Estimates for ideal, clean interfaces

Pt(001) in contact with SnO2(110) | surrogate r2SCAN+rVV10 (remark: this method failed a lab check: a work of adhesion's change between two substrates) | work of separation 1.73 J/m²
Zn(0001) in contact with WB(112) | surrogate r2SCAN+rVV10 (remark: this method has passed no lab check, and failed one on pairs that react) | work of separation 2.19 J/m²
hexagonal AuSn(10-10) with a rutile-type IrO2(100) overlayer | surrogate r2SCAN+rVV10 | work of separation 1.88 J/m²
cubic AlSb(110) with a rhombohedral perovskite PrAlO3(11-20) overlayer | surrogate r2SCAN+rVV10 | work of separation 1.21 J/m²
cubic Laves phase MgCu2(100) with an α-Ta(110) overlayer | surrogate r2SCAN+rVV10 | work of separation 3.38 J/m²
Fm-3m ScS(100) on P63/mmc MnAs(10-10) | surrogate r2SCAN+rVV10 | work of separation 1.01 J/m²
cubic Cu3TaS4(110) with a rhombohedral MoS2(0001) overlayer | surrogate r2SCAN+rVV10 | work of separation 0.39 J/m²
tetragonal CdAs2(100) with a cubic CaO(100) overlayer | surrogate r2SCAN+rVV10 | work of separation 0.55 J/m²
face-centered cubic Ac(111) with a hexagonal Mg(0001) overlayer | surrogate r2SCAN+rVV10 | work of separation 1.46 J/m²
orthorhombic Ba2ZnAs2(010) with a tetragonal Ti5Se4(100) overlayer | surrogate r2SCAN+rVV10 (remark: this method failed a lab check: work of separation) | work of separation 0.45 J/m²
cubic Si(111) with a cubic HfRu(111) overlayer | surrogate r2SCAN+rVV10 (remark: this method failed a lab check: work of separation) | work of separation 4.21 J/m²
P63/mmc CuScO2(10-10) on P-3m1 SnSe2(0001) | surrogate r2SCAN+rVV10 | work of separation 0.4 J/m²
face-centered cubic Ag(111) with a cubic Laves phase MgCu2(100) overlayer | surrogate r2SCAN+rVV10 | work of separation 2.28 J/m²
tetragonal KrF2(101) with a cubic PbSe(100) overlayer | surrogate r2SCAN+rVV10 | work of separation 1.52 J/m²
cubic LaRu2(100) with an orthorhombic perovskite SrNbO3(010) overlayer | surrogate r2SCAN+rVV10 | work of separation 3.22 J/m²
cubic Pd3Sn(111) with a D0a Cu3Al(001) overlayer | surrogate r2SCAN+rVV10 | work of separation 2.94 J/m²
tetragonal Co2B(110) with a tetragonal InBi(001) overlayer | surrogate r2SCAN+rVV10 | work of separation 2.71 J/m²
hexagonal Mo2GaC(0001) with a hexagonal TaSi2(0001) overlayer | surrogate r2SCAN+rVV10 | work of separation 5.29 J/m²
anti-ThCr2Si2-type La2BiO2(101) with a tetragonal V3B2(100) overlayer | surrogate r2SCAN+rVV10 | work of separation 2.24 J/m²
cubic ScB12(111) with a cubic LaRu2(111) overlayer | surrogate r2SCAN+rVV10 | work of separation 4.87 J/m²
P6/mmm ThIr5(10-10) on P6/mmm HfB2(0001) | surrogate r2SCAN+rVV10 | work of separation 6.15 J/m²
Sr(111) on Sr2TiO4(001) (K2NiF4 structure) | surrogate r2SCAN+rVV10 (remark: this method failed a lab check: a work of adhesion's change between two substrates) | work of separation 0.82 J/m²
Pnma Fe3C(010) on Cmcm NbB(001) | surrogate r2SCAN+rVV10 | work of separation 5.24 J/m²
Pt3Sn(111) in contact with rutile-type TiO2(101) | surrogate r2SCAN+rVV10 (remark: this method failed a lab check: a work of adhesion's change between two substrates) | work of separation 0.91 J/m²
bct Pa(101) with a body-centered cubic Na(100) overlayer | surrogate r2SCAN+rVV10 | work of separation 1.13 J/m²
tetragonal NbAs(101) with a NaCl-type ThP(100) overlayer | surrogate r2SCAN+rVV10 | work of separation 1.76 J/m²
Zr(0001) in contact with LaScO3(001) | surrogate r2SCAN+rVV10 (remark: this method failed a lab check: a work of adhesion's change between two substrates) | work of separation 2.14 J/m²
Cmc21 SrBi2Ta2O9(100) on Fd-3m CoAl2O4(100) | surrogate r2SCAN+rVV10 | work of separation 3.77 J/m²
Ag(111) in contact with BaWO4(101) | surrogate r2SCAN+rVV10 (remark: this method failed a lab check: a work of adhesion's change between two substrates) | work of separation 0.45 J/m²
hexagonal Na3P(0001) with a cubic GaSb(111)B overlayer | surrogate r2SCAN+rVV10 | work of separation 1.07 J/m²
Rh(111) on MoB(112) (α-MoB structure) | surrogate r2SCAN+rVV10 (remark: this method has passed no lab check, and failed one on pairs that react) | work of separation 4.74 J/m²
trigonal La2O3(0001) with a cubic Tl2PtCl6(111) overlayer | surrogate r2SCAN+rVV10 | work of separation 0.68 J/m²